Approximate values from a learned model for materials that may not exist:

ML-r2SCAN+rVV10 gives Rb3Li3Bi2 in P3m1 a hole mass (along c) of 8.7 m_e.